{"formula": "MnGe2Se4", "sg": "Ama2, No. 40", "case": "(100) slab", "xc": "ML-DFT-r2SCAN", "E_surf [J/m2]": 0.18}
{"formula": "Mn3S", "sg": "P63/mmc, No. 194", "case": "(30-31) slab", "xc": "ML-DFT-r2SCAN", "E_surf [J/m2]": 0.94}
{"formula": "Mn4Co", "sg": "I4/mmm", "case": "(101) surface", "xc": "ML-DFT-r2SCAN", "E_surf [J/m2]": 2.02}
{"formula": "MoIn2O6", "sg": "P42/mnm, No. 136", "case": "(110) slab", "xc": "ML-r2SCAN+U", "E_surf [J/m2]": 0.80}
{"formula": "P4Se10", "sg": "P-1, No. 2", "case": "(010) slab", "xc": "ML-r2SCAN+D4", "E_surf [J/m2]": 0.12}
{"formula": "Fe3Rh5", "sg": "Cmmm", "case": "(221) surface", "xc": "ML-DFT-r2SCAN", "E_surf [J/m2]": 2.18}
{"formula": "GaTi36Si23", "sg": "Pmm2, No. 25", "case": "(001) slab", "xc": "ML-DFT-r2SCAN", "E_surf [J/m2]": 2.12}
{"formula": "PbAl4O7", "sg": "Pmn21, No. 31", "case": "(230) slab", "xc": "ML-DFT-r2SCAN", "E_surf [J/m2]": 1.22}